1. Cs4ScBiO6 (P-1), at 300 K: ML-r2SCAN meta-GGA lattice contribution to thermal conductivity in the isotopically pure limit 0.84 W/(m·K)
2. Hg₂C₄Mn₃ (P3̄m1): ML-r2SCAN meta-GGA ΔHf 0.06 eV per atom